Predictions of a model fitted to DFT (not calculations).

Sr3Pd3Zn (C2/m) was studied in ML-r2SCAN, where its ωp equals 2.94 eV.
LaPd2Se2 (I4/mmm) was studied in ML-r2SCAN, where its ωp equals 3.18 eV.
ordered Ta0.5Nb0.5Os3Ir (C2/m, no. 12) was studied in ML-r2SCAN, where its ωp equals 4.74 eV.
Pd2IrSc3Sb3 (P-62m, no. 189) was studied in ML-r2SCAN, where its ωp equals 2.55 eV.
Ba4RhCo (Amm2) was studied in ML-r2SCAN, where its ωp equals 1.48 eV.
Within ML-r2SCAN, BaNi3Mg2 (Cmcm) is found to have an ωp of 2.81 eV.
LaNb28CoGeIr (Pm, no. 6) was studied in ML-r2SCAN, where its ωp equals 3.28 eV.
Zn8RhMg3 (R3m, no. 160) was studied in ML-r2SCAN, where its ωp equals 3.99 eV.
Within ML-r2SCAN, Y2CuZn (Fm-3m) is found to have an ωp of 4.52 eV.
Ga3Cu2PdMgHf2 (Amm2, no. 38) was studied in ML-r2SCAN, where its ωp equals 3.24 eV.
Within ML-r2SCAN, Au3Cu2Ga (P4/mmm, no. 123) is found to have an ωp of 7.92 eV.
Within ML-r2SCAN, Cu3LaHf (Cmcm, no. 63) is found to have an ωp of 3.33 eV.
GdPdPb (P-62m) was studied in ML-r2SCAN, where its ωp equals 2.56 eV.
Within ML-r2SCAN, In4Zn5Sc3Y12Sr6 (Cmmm, no. 65) is found to have an ωp of 1.39 eV.
Within ML-r2SCAN, SnAg3Mg2 (P2/m, no. 10) is found to have an ωp of 6.06 eV.
Within ML-r2SCAN, Zn2Rh2CaB (P4/mmm, no. 123) is found to have an ωp of 4.03 eV.